Approximate values from a learned model for possibly hypothetical materials (not simulated directly)

ML-DFT (r2SCAN) gives orthorhombic YErHoDyO6 (space group Ibca) a lattice contribution to the thermal conductivity at 300 K (directional average, single isotope per element, r2SCAN + BTE) of 8.4 W m⁻¹ K⁻¹. ML-r²SCAN+U gives Sr3Mg4TiSi4O16 (space group R-3) (at 300 K) a κ_L (isotopically pure) of 2.81 W m⁻¹ K⁻¹. ML-r²SCAN+U gives rhombohedral TlSiB4W3O16 (space group R3) (for T = 300 K) a κ_L (isotopically pure) of 2.93 W m⁻¹ K⁻¹. ML-DFT (r2SCAN) gives monoclinic C14H10O8 (space group C2/c) a lattice contribution to the thermal conductivity at 300 K (directional average, single isotope per element, r2SCAN + BTE) of 1.80 W m⁻¹ K⁻¹. ML-DFT (r2SCAN) gives orthorhombic strontium ruthenium hydride SrRu2H6 (space group Pnma) (temperature: 300) a lattice contribution to the thermal conductivity at 300 K (directional average, single isotope per element, r2SCAN + BTE) of 4.4 W m⁻¹ K⁻¹. ML-r²SCAN+rVV10 predicts that trigonal In4Pr4Ra7BaTe20 (space group P3) has a lattice contribution to the thermal conductivity at 300 K (directional average, single isotope per element, r2SCAN + BTE) of 0.49 W m⁻¹ K⁻¹. ML-r²SCAN+rVV10 predicts that trigonal CsAsTeO6 (space group P312) (for T = 300 K) has a κ_L (isotopically pure) of 6.7 W m⁻¹ K⁻¹. ML-DFT (r2SCAN) predicts that monoclinic Rb2OHI (space group P21/m) has a lattice contribution to the thermal conductivity at 300 K (directional average, single isotope per element, r2SCAN + BTE) of 0.82 W m⁻¹ K⁻¹. ML-DFT (r2SCAN) gives InSbGeO6 (space group P312) (temperature: 300) a lattice contribution to the thermal conductivity at 300 K (directional average, single isotope per element, r2SCAN + BTE) of 18.0 W m⁻¹ K⁻¹. ML-DFT (r2SCAN) predicts that orthorhombic intermetallic Cs2RbScBi2 (space group Ibam) (for T = 300 K) has a κ_L (isotopically pure) of 0.56 W m⁻¹ K⁻¹. ML-r²SCAN+rVV10 predicts that Ba2Sr2P2O (space group I4/mmm) (at 300 K) has a κ_L (isotopically pure) of 2.13 W m⁻¹ K⁻¹. ML-r²SCAN+rVV10 gives tetragonal potassium magnesium phosphide KMg4P3 (space group P4/mmm) a lattice contribution to the thermal conductivity at 300 K (directional average, single isotope per element, r2SCAN + BTE) of 3.3 W m⁻¹ K⁻¹. ML-DFT (r2SCAN) predicts that orthorhombic titanium tin oxide Ti3Sn7O20 (space group Cmmm) (for T = 300 K) has a κ_L (isotopically pure) of 16.8 W m⁻¹ K⁻¹. ML-r²SCAN+U gives monoclinic Cu2O5P (space group C2/c) (for T = 300 K) a κ_L (isotopically pure) of 3.9 W m⁻¹ K⁻¹. ML-DFT (r2SCAN) gives Cs4RbSiBiN2 (space group P21/m) (temperature: 300) a lattice contribution to the thermal conductivity at 300 K (directional average, single isotope per element, r2SCAN + BTE) of 0.43 W m⁻¹ K⁻¹. ML-DFT (r2SCAN) predicts that tetragonal copper scandium selenide CuScSe2 (space group I-42d) (temperature: 300) has a lattice contribution to the thermal conductivity at 300 K (directional average, single isotope per element, r2SCAN + BTE) of 2.13 W m⁻¹ K⁻¹. ML-DFT (r2SCAN) predicts that monoclinic lead manganese oxide PbMn2O2 (space group C2/c) has a lattice contribution to the thermal conductivity at 300 K (directional average, single isotope per element, r2SCAN + BTE) of 2.66 W m⁻¹ K⁻¹. ML-r²SCAN+rVV10 gives triclinic MnCuP2Se6 (space group P1) a lattice contribution to the thermal conductivity at 300 K (directional average, single isotope per element, r2SCAN + BTE) of 1.93 W m⁻¹ K⁻¹. ML-r²SCAN+rVV10 gives orthorhombic lanthanum silver terbium selenide La2AgTbSe5 (space group Cmc21) (for T = 300 K) a κ_L (isotopically pure) of 1.33 W m⁻¹ K⁻¹. ML-DFT (r2SCAN) predicts that tetragonal aluminium arsenate (AlAsO4) (space group I41md) (temperature: 300) has a lattice contribution to the thermal conductivity at 300 K (directional average, single isotope per element, r2SCAN + BTE) of 28.4 W m⁻¹ K⁻¹. ML-r²SCAN+rVV10 predicts that MgSe2 (space group Pa-3) has a lattice contribution to the thermal conductivity at 300 K (directional average, single isotope per element, r2SCAN + BTE) of 7.9 W m⁻¹ K⁻¹. ML-r²SCAN+rVV10 gives rhombohedral In4Zn3Al8As12S3 (space group R3m) a lattice contribution to the thermal conductivity at 300 K (directional average, single isotope per element, r2SCAN + BTE) of 10.9 W m⁻¹ K⁻¹. ML-DFT (r2SCAN) predicts that TlRu(PO4)2 (space group R-3) (at 300 K) has a κ_L (isotopically pure) of 2.03 W m⁻¹ K⁻¹. ML-r²SCAN+rVV10 predicts that tetragonal Ag3Ga6LiNa2S12 (space group I-42m) (temperature: 300) has a lattice contribution to the thermal conductivity at 300 K (directional average, single isotope per element, r2SCAN + BTE) of 1.05 W m⁻¹ K⁻¹.